Machine-learning estimates, not calculations

ML-r²SCAN+rVV10 run on Fd-3m LaPt2(100) on Pm-3m TbMg(110) finished: work of separation = 2.57 J/m²
ML-r²SCAN+rVV10 run on hexagonal Ni₃N(112̄1)/orthorhombic Ag₃Sn(001) finished: work of separation = 2.47 J/m²
ML-r²SCAN+rVV10 run on orthorhombic Zr₂Se(010)/hexagonal AuSn(101̄0) finished: work of separation = 2.13 J/m²
ML-r²SCAN+rVV10 run on orthorhombic NiB(111)/cubic NiMnSb(110) finished: work of separation = 2.61 J/m²
ML-r²SCAN+rVV10 run on hexagonal Ni₃N(112̄1)/hexagonal Re(0001) finished: work of separation = 4.79 J/m²
ML-r²SCAN+rVV10 run on tetragonal CoPt(001)/monoclinic Ni₃Sn₄(100) finished: work of separation = 3.33 J/m²
ML-r²SCAN+rVV10 run on Mo(110) bonded to Nb-terminated Nb₂AlC(0001) (remark: this method has passed no lab check, and failed one on pairs that react) finished: work of separation = 5.39 J/m²
ML-r²SCAN+rVV10 run on tetragonal TiSb₂(112)/tetragonal TiH₂(101) finished: work of separation = 1.8 J/m²
ML-r²SCAN+rVV10 run on hexagonal YbSi₂(101̄1)/rhombohedral CuAlO₂(112̄0) (remark: this method failed a lab check: work of separation) finished: work of separation = 1.06 J/m²
ML-r²SCAN+rVV10 run on cubic LaSn₃(111)/cubic Co₂FeGa(111) finished: work of separation = 3.03 J/m²
ML-r²SCAN+rVV10 run on rhombohedral KLaTe₂(011̄2)/tetragonal CuGaS₂(101) finished: work of separation = 0.73 J/m²
ML-r²SCAN+rVV10 run on P63/mmc TaS2(0001) on P42/mnm SnO2(101) (remark: this method failed a lab check: work of separation) finished: work of separation = 0.4 J/m²